Within ML-r2SCAN, the Al_Sc + Sc_Al antisite pair in Sc6MgAl5 (Cmmm) (charge: 0) is found to have an E_f (close antisite pair) of 1.25 eV. The Ni_Co + Co_Ni antisite pair in Co2Ni (C2/m) (charge: 0) was studied in ML-r2SCAN, where its E_f (close antisite pair) equals 0.02 eV.